Compound, Symmetry, Method, Bulk modulus −V(∂P/∂V) [GPa]
TiZn4SbPt8, Fm-3m, ML-r²SCAN, 196
Ga10AlCoSc2, P-3m1, ML-r²SCAN, 89
Ag6MnTi, P4/mmm, ML-r²SCAN, 106
Ti3U2Ge, P6_3/mmc, ML-r²SCAN, 106
Al6Zn4O12S, I-43m, ML-r²SCAN, 126
Ni4Rb9K9S14, R3, ML-r2SCAN+rVV10, 23
BaCr4Te2, I4/mcm, ML-r²SCAN, 43
LuTi3N4, Cmmm, ML-r²SCAN, 262
Nb2AlSb2Se4S4, F-43m, ML-r²SCAN, 44
Zn2NiLi, Pmn2_1, ML-r²SCAN, 89
RuPdBi4, P4/mmm, ML-r²SCAN, 85
YNa3I2Br4, Imm2, ML-r2SCAN+rVV10, 17